formula, method, remark, work of separation [J/m²]
LiGaO2(100) (β-NaFeO2 structure) covered by Os(0001), ML-r²SCAN+rVV10, this method failed a lab check, 2.23
Mo2C(110) (ζ-Fe2N structure) covered by Ni(001), ML-r²SCAN+rVV10, this method failed a lab check, 4.41
Hf(0001) on TaN-ended Ta2N(−12−11) (ε-Fe2N structure), ML-r²SCAN+rVV10, this method failed a lab check, 4.29
Ti-terminated Ti5Si3(0001) (Mn5Si3 structure) covered by Sc(0001), ML-r²SCAN+rVV10, this method failed a lab check, 2.98
IrSi(011) (MnP structure) covered by Zn(0001), ML-r²SCAN+rVV10, this method failed a lab check, 1.90
CaF2(110) (fluorite structure) covered by Pb(111), ML-r²SCAN+rVV10, this method failed a lab check, 0.33
TiC(001) (rock salt structure) covered by CuZn(110), ML-r²SCAN+rVV10, this method failed a lab check, 2.17
RhSi(001) (FeSi structure) covered by TiN(001), ML-r²SCAN+rVV10, this method failed a lab check, 1.76
Os(0001) on OsB2(110) (ruthenium diboride structure), ML-r²SCAN+rVV10, this method failed a lab check, 4.71
Rh(001) on Ta2C(01−11) (anti-CdI2 structure), ML-r²SCAN+rVV10, this method failed a lab check, 5.19
B-terminated TaB2(0001) (aluminium diboride structure) covered by TiN(001), ML-r²SCAN+rVV10, this method failed a lab check, 2.05
Zr-terminated SrZrO3(010) (orthorhombic perovskite structure) covered by Co(0001), ML-r²SCAN+rVV10, this method failed a lab check, 1.46
BaO-terminated BaZrO3(001) (cubic perovskite structure) covered by Cu3Au(111), ML-r²SCAN+rVV10, this method failed a lab check, 0.81
VN(110) (rock salt structure) covered by Re(0001), ML-r²SCAN+rVV10, this method failed a lab check, 4.35
LaPO4(010) (monazite structure) covered by Pb(111), ML-r²SCAN+rVV10, this method failed a lab check, 0.34
Si-terminated La2SiO5(010) (X1 oxyorthosilicate structure) covered by Ru(0001), ML-r²SCAN+rVV10, this method failed a lab check, 1.13
MgCO3(10−14) (calcite structure) covered by Os(0001), ML-r²SCAN+rVV10, this method failed a lab check, 0.64
TiAl(101) on WSi2(101) (molybdenum disilicide structure), ML-r²SCAN+rVV10, this method failed a lab check, 3.60
Si-terminated Mo3Si(110) (A15 structure) covered by Cu(111), ML-r²SCAN+rVV10, this method failed a lab check, 3.19
TiSi2(111) (C49 structure) covered by Cu(001), ML-r²SCAN+rVV10, this method failed a lab check, 2.85
B-terminated TiB2(0001) (aluminium diboride structure) covered by Cr(110), ML-r²SCAN+rVV10, this method failed a lab check, 5.67
TiC(110) (rock salt structure) covered by Ir(001), ML-r²SCAN+rVV10, this method failed a lab check, 5.66
KBr(110) (rock salt structure) covered by Cu(111), ML-r²SCAN+rVV10, this method failed a lab check, 0.47
SrO-terminated SrTiO3(001) (cubic perovskite structure) covered by Ir(111), ML-r²SCAN+rVV10, this method failed a lab check, 0.90